Estimated by a model fitted to DFT

At the surrogate r²SCAN+rVV10 level, the cubic rhodium(111)/tetragonal iridium oxide (101) interface shows an interfacial work of separation of 3.19 J m⁻².

At the surrogate r²SCAN+rVV10 level, Fm-3m HfO2(110) on R3m CsGeI3(11-20) shows an interfacial work of separation of 0.35 J m⁻².

At the surrogate r²SCAN+rVV10 level, the hexagonal titanium(0001)/tetragonal manganese(II) fluoride (101) interface (remark: this method failed a lab check: work of separation) shows an interfacial work of separation of 3.26 J m⁻².

At the surrogate r²SCAN+rVV10 level, the cubic YPt$_2$(110)/cubic niobium(110) interface shows an interfacial work of separation of 3.94 J m⁻².